ML-DFT (r2SCAN) gives Ni₁₂Ga₁₁Ti₃Sr (P2₁) an imaginary part of the interband dielectric function at 0.5 eV of 69.

ML-DFT (r2SCAN) gives Ba₂Si₄AgAs₃ (P4̄m2) an imaginary part of the interband dielectric function at 0.5 eV of 27.3.

ML-DFT (r2SCAN) gives AuLiBa₄ (P4/mmm) an imaginary part of the interband dielectric function at 0.5 eV of 41.1.

ML-r²SCAN+rVV10 predicts that AgBi₂La₆S₃ (C2/m) has an imaginary part of the interband dielectric function at 0.5 eV of 46.

ML-DFT (r2SCAN) predicts that Ge₃Nb₃Sn₂ (R32) has an imaginary part of the interband dielectric function at 0.5 eV of 39.3.

ML-DFT (r2SCAN) predicts that Ca3Ni7Y2 (R-3m) has an imaginary part of the interband dielectric function at 0.5 eV of 83.

ML-DFT (r2SCAN) predicts that NbNiO₃ (Pnma) has an imaginary part of the interband dielectric function at 0.5 eV of 8.3.

ML-DFT (r2SCAN) predicts that Ni8Pt2Si (C2/m) has an imaginary part of the interband dielectric function at 0.5 eV of 128.

ML-DFT (r2SCAN) predicts that CaSr₂LaGe (P4/mmm) has an imaginary part of the interband dielectric function at 0.5 eV of 28.4.

ML-DFT (r2SCAN) gives Sc3Pt8Ga (R3m) an imaginary part of the interband dielectric function at 0.5 eV of 70.

ML-DFT (r2SCAN) gives Y3RhIr (C2/m) an imaginary part of the interband dielectric function at 0.5 eV of 56.

ML-DFT (r2SCAN) gives Pd₄Ir₇Ga₄Sc₃ (P4/mmm) an imaginary part of the interband dielectric function at 0.5 eV of 60.

ML-r²SCAN+rVV10 predicts that AgBaSe₂ (P4/mmm) has an imaginary part of the interband dielectric function at 0.5 eV of 2.60.

ML-DFT (r2SCAN) gives RhBa₅Sb₄ (P4/mmm) an imaginary part of the interband dielectric function at 0.5 eV of 8.0.

ML-DFT (r2SCAN) predicts that GaInYCa (Pmmm) has an imaginary part of the interband dielectric function at 0.5 eV of 23.7.

ML-DFT (r2SCAN) predicts that InAl₂Au₃Ba₅ (P6̄m2) has an imaginary part of the interband dielectric function at 0.5 eV of 49.